# Machine-learning estimates for possibly hypothetical materials

With ML-r²SCAN, we obtain for tetragonal Cu$_{2}$ZnAl (#123) an ω$_{p}$ of 8.03 eV. With ML-r²SCAN, we obtain for tetragonal Y$_{2}$TiGe$_{2}$ (#127) an ω$_{p}$ of 1.55 eV. With ML-r²SCAN, we obtain for PtCu3Be4 (Im-3m) an ω$_{p}$ of 7.72 eV. Calculations on trigonal Ca$_{2}$TiZn$_{2}$Ga$_{7}$ (#164) with ML-r²SCAN yield an ω$_{p}$ of 3.99 eV. Calculations on hexagonal Si$_{3}$CuGa$_{2}$In$_{3}$ (#189) with ML-r²SCAN yield an ω$_{p}$ of 6.67 eV. Calculations on monoclinic Ba$_{6}$SrCa$_{5}$ (#12) with ML-r²SCAN yield an ω$_{p}$ of 1.55 eV. With ML-r²SCAN, we obtain for trigonal Bi$_{7}$GeRu$_{16}$O$_{48}$ (#162) an ω$_{p}$ of 0.95 eV. Calculations on trigonal BaScPt$_{2}$Sn$_{2}$ (#164) with ML-r²SCAN yield an ω$_{p}$ of 3.88 eV. With ML-r²SCAN, we obtain for tetragonal TiBe$_{12}$ an ω$_{p}$ of 4.70 eV. With ML-r²SCAN, we obtain for tetragonal Mg$_{2}$Ga$_{3}$Fe$_{4}$Co$_{3}$ (#139) an ω$_{p}$ of 4.34 eV. Calculations on monoclinic Ba$_{3}$Ge$_{8}$Al$_{3}$ (#12) with ML-r²SCAN yield an ω$_{p}$ of 2.90 eV. With ML-r²SCAN, we obtain for MgCuSi (F-43m) an ω$_{p}$ of 7.33 eV. Calculations on hexagonal La$_{6}$Sc$_{18}$Cu$_{3}$Pd$_{19}$ (#173) with ML-r²SCAN yield an ω$_{p}$ of 1.99 eV. Calculations on monoclinic Ac$_{5}$Rh$_{2}$ (#15) with ML-r²SCAN yield an ω$_{p}$ of 1.95 eV. Calculations on HfZrO (Cmmm) with ML-r²SCAN yield an ω$_{p}$ of 3.90 eV. Calculations on rhombohedral V$_{7}$Ni$_{3}$PtRh$_{3}$ (#166) with ML-r²SCAN yield an ω$_{p}$ of 2.82 eV. With ML-r²SCAN, we obtain for Zr2V23Sn3Ge4 (R-3m) an ω$_{p}$ of 1.83 eV. Calculations on NiPdCuSn (F-43m) with ML-r2SCAN, from the Fermi surface yield a mean intraband plasma frequency of 7.30 eV. With ML-r²SCAN, we obtain for rhombohedral Dy$_{3}$Zn$_{4}$ (#148) an ω$_{p}$ of 2.68 eV. Calculations on orthorhombic NdAuAs2 (Pnma, #62) with ML-r²SCAN yield an ω$_{p}$ of 2.30 eV. Calculations on orthorhombic Hf$_{4}$PdN$_{2}$ (#63) with ML-r²SCAN yield an ω$_{p}$ of 3.44 eV. Calculations on cubic HoSr$_{2}$ (#227) with ML-r²SCAN yield an ω$_{p}$ of 2.08 eV. With ML-r²SCAN, we obtain for monoclinic SrY$_{3}$Zn$_{3}$AgSn$_{4}$ (#5) an ω$_{p}$ of 1.61 eV. Calculations on tetragonal PdCu$_{9}$Zn$_{2}$ (#123) with ML-r²SCAN yield an ω$_{p}$ of 7.00 eV. With ML-r2SCAN, from the Fermi surface, we obtain for Sc2Ga3Ge3 (P2/c) a mean intraband plasma frequency of 4.43 eV. Calculations on monoclinic La$_{3}$IrCO$_{3}$ (#15) with ML-r²SCAN yield an ω$_{p}$ of 2.23 eV. Calculations on trigonal Ga$_{9}$Al$_{3}$O$_{2}$ (#164) with ML-r²SCAN yield an ω$_{p}$ of 5.72 eV. With ML-r²SCAN, we obtain for tetragonal CuAg$_{5}$Si (#123) an ω$_{p}$ of 7.20 eV. With ML-r2SCAN, from the Fermi surface, we obtain for monoclinic Ni$_{4}$Bi$_{9}$Pd$_{2}$ (#8) a mean intraband plasma frequency of 3.82 eV. Calculations on Sr4CaScBi8Pd6 (Pmmm) with ML-r²SCAN yield an ω$_{p}$ of 3.02 eV. Calculations on tetragonal La$_{5}$Y$_{5}$Zn$_{2}$Rh$_{2}$ (#139) with ML-r²SCAN yield an ω$_{p}$ of 2.46 eV. Calculations on orthorhombic Sr$_{3}$Ca$_{2}$Al$_{15}$Pt$_{5}$ (#47) with ML-r²SCAN yield an ω$_{p}$ of 3.62 eV.